TiS₂ (titanium sulfide) (P-3m1, trigonal)
functional: ML-r²SCAN+rVV10
remark: without LO-TO splitting
highest-frequency Γ mode without LO–TO splitting: 372 1/cm

intermetallic Th₆Co (P-31m, trigonal)
functional: ML-r2SCAN meta-GGA
remark: without LO-TO splitting
highest-frequency Γ mode without LO–TO splitting: 142 1/cm

Ge₂ZrO₆ (I-42m, tetragonal)
functional: ML-r2SCAN meta-GGA
remark: without LO-TO splitting
highest-frequency Γ mode without LO–TO splitting: 882 1/cm

BaAlH₅ (barium aluminum hydride) (P2₁/c, monoclinic)
functional: ML-r2SCAN meta-GGA
remark: without LO-TO splitting
highest-frequency Γ mode without LO–TO splitting: 1716 1/cm

GaTiMgF₆ (gallium titanium magnesium fluoride) (P312, trigonal)
functional: ML-r²SCAN+U
remark: without LO-TO splitting
highest-frequency Γ mode without LO–TO splitting: 515 1/cm

In₂ZnSiAs₄ (I-42m, tetragonal)
functional: ML-r²SCANh
remark: without LO-TO splitting
highest-frequency Γ mode without LO–TO splitting: 384 1/cm

Rb3LaO3 (Imma)
functional: ML-r2SCAN meta-GGA
remark: without LO-TO splitting
highest-frequency Γ mode without LO–TO splitting: 491 1/cm

Ac2V2Ni3O11 (Cmce)
functional: ML-r²SCAN+rVV10
remark: without LO-TO splitting
highest-frequency Γ mode without LO–TO splitting: 883 1/cm